Estimates from a network trained on simulations for materials that may not exist.

ML-r2SCAN predicts that tetragonal HfPdCu in P4/nmm has a Drude plasma energy ħΩ_p of 4.36 eV.
ML-r2SCAN on a learned potential's paths gives C interstitial migration in rhombohedral Ti₉C₈ in R-3 (path: the easiest) an activation energy for migration of 1.26 eV.
ML-r2SCAN+rVV10 with HSE06 band edges gives a hexagonal PtSn(10-10)/trigonal Pr₂O₂S(0001) stack (remark: this method failed a lab check; 4f levels left out) a φBn of 1.53 eV.
ML-r2SCAN+U gives rhombohedral CdPt₂SnO₆ in R3 a modulus of rigidity (G) of 52 GPa.
ML-r2SCAN+rVV10 with HSE06 band edges gives the orthorhombic perovskite NaMgF₃(010)/tetragonal SnO₂(100) heterojunction a valence band step from SnO₂ to NaMgF₃ of -2.12 eV.
ML-r2SCAN+rVV10 with HSE06 band edges gives ML MoSi₂N₄ supported on Pb(110) (remark: this method failed a lab check) a φBn of 0.12 eV.
an ML model of a dielectric-dependent hybrid+SOC gives β-Al0.25In0.25Ga1.5O3/β-Al0.75In0.5Ga0.75O3 on β-Al1.5Ga0.5O3(001) (remark: this method failed a lab check) a valence band step from β-Al₀.₇₅In₀.₅Ga₀.₇₅O₃ to β-Al₀.₂₅In₀.₂₅Ga₁.₅O₃ of -0.13 eV.
ML-r2SCAN predicts that hexagonal ZrFe₃Co₆W₂ in P-6m2 has a formation enthalpy of 0.03 eV atom⁻¹.
ML-r2SCAN predicts that a dilute Au solute in Ag in Fm-3m has a solution energy relative to the elemental solute of -0.10 eV.
ML-r2SCAN gives hexagonal ScGe₃ in P6₃/mmc a Drude plasma energy ħΩ_p of 6.31 eV.
ML-r2SCAN+rVV10 gives P63/mmc Pt2B(0001) on Pnma NiSi(001) (remark: this method failed a lab check) a work of separation of 3.77 J/m^2.
ML-r2SCAN+U gives orthorhombic Ba₄MnTaO₈ in Cmc2₁ a formation enthalpy of -3.03 eV atom⁻¹.
an ML model of a dielectric-dependent hybrid+SOC gives the junction between Pb₀.₅Sr₀.₅SnO₃ and KTaO₃ (substrate: PrScO₃(001)) (remark: this method failed a lab check) a valence band step from KTaO₃ to Sr₀.₅Pb₀.₅SnO₃ of 0.52 eV.
ML-r2SCAN+rVV10 gives orthorhombic Ba₂SrPbSe₆ in Pnma an effective mass of electrons of 0.49 m₀.
ML-r2SCAN+rVV10 with HSE06 band edges gives a Sn(100)/BaO-terminated BaZrO₃(001) stack a φBn of 1.33 eV.
ML-r2SCAN+rVV10 gives C6H8Cl2N2Te2Zn in Pc an effective mass of electrons of 3.2 m₀.
ML-r2SCAN gives hexagonal ZnSn₂ in P6₃/mmc (remark: without LO-TO splitting) a highest-frequency Γ mode without LO–TO splitting of 169 1/cm.
ML-r2SCAN gives the Re₃La/a-HfO₂ interface (remark: a learned potential made the glass; this method failed a lab check) a WF_eff of 3.38 eV.
ML-r2SCAN+rVV10 gives rhombohedral Sr₃Ca₂U₅Sn₁₀S₃₀ in R3 a hole effective mass of 3.6 m₀.
ML-r2SCAN with HSE06 band edges gives 3C-SiC(110) contacted by ZrBi (remark: this method failed a lab check) a φBn of 0.45 eV.
ML-r2SCAN predicts that a single V ↔ Ni site swap in hexagonal V₂Ni₃Si in P6₃cm (charge: 0) has a formation energy of a close antisite pair of 0.86 eV.
an ML model of a dielectric-dependent hybrid+SOC gives β-AlGaO3/β-In0.5Ga1.5O3 on β-Ga2O3(001) (remark: this method failed a lab check) a conduction band step from β-AlGaO₃ to β-In₀.₅Ga₁.₅O₃ of -1.23 eV.
ML-r2SCAN+rVV10 with HSE06 band edges predicts that the cubic FeS₂(100)/cubic InP(100) heterojunction has a valence band step from InP to FeS₂ of -0.72 eV.
ML-HSE06+SOC predicts that the junction between GaAs and Mg₀.₃₁₂₅Hg₀.₆₈₇₅S (substrate: CdS(110)) (remark: this method failed a lab check) has a conduction band step from GaAs to Hg₀.₆₈₇₅Mg₀.₃₁₂₅S of -0.43 eV.